According to ML-r²SCAN, AlAsS4 (space group I222, orthorhombic) has a total (electronic + ionic) dielectric constant of 5.62.

At the ML-r2SCAN and HSE06 level, Y5Pa2Ta3Ti3O26 (space group Cc, monoclinic) shows a total (electronic + ionic) dielectric constant of 32.7.

At the ML-r²SCAN level, ErLuO2(O2) (space group Cm) shows a total (electronic + ionic) dielectric constant of 11.5.

At the ML-r²SCAN level, YSbO4 (space group C2/c, monoclinic) shows a total (electronic + ionic) dielectric constant of 14.5.

At the ML-r²SCAN level, MgSc2HfO6 (space group R3, rhombohedral) shows a total (electronic + ionic) dielectric constant of 16.6.

At the ML-r2SCAN and r2SCAN+rVV10 level, Cs3Rb3V4S10 (space group P2/m, monoclinic) shows a total (electronic + ionic) dielectric constant of 8.2.

At the ML-r2SCAN+U and HSE06 level, NiAsO4·H2O (space group C2/c, monoclinic) shows a total (electronic + ionic) dielectric constant of 6.41.

According to ML-HSEsol, Sr7CaSn8As16 (space group Fdd2, orthorhombic) has a total (electronic + ionic) dielectric constant of 18.4.